Estimates, from a fitted model

For each compound: ML-estimated refractive index; ML-estimated band gap [eV]
K$_{0.9}$Na$_{0.1}$FeS$_{2}$O$_{8}$: 1.7 2.6
ZnGeSb$_{2}$: 3.7 0.54
Ga$_{0.1}$Fe$_{1.9}$O$_{3}$: 2.7 2.2
(OH4)2NiF6: 1.4 6.0
SrAl$_{4}$Sb$_{2}$O$_{12}$: 1.8 5.2
Ba$_{4}$PrSbO$_{8}$: 2.0 3.8
BaFeTi$_{2}$O$_{6}$: 2.3 1.8
LaBe3Ag3N4: 2.7 1.8
Bi4Al3PrTe2Br20: 2.2 2.0
LiSr2LaTi4Te12: 3.4 0.13
MgH$_{4}$O$_{2}$F$_{2}$: 1.4 8.8
F$_{5}$LaRb$_{2}$: 1.4 9.4
BeSnSb2: 4.0 0.52
Mn0.98Fe0.01Sn0.97Sc0.04B2O5.52N0.48: 1.8 3.0
Sm$_{0.8}$Nd$_{0.2}$ScO$_{3}$: 2.1 5.5
SnSe$_{1.95}$S$_{0.05}$: 3.5 1.2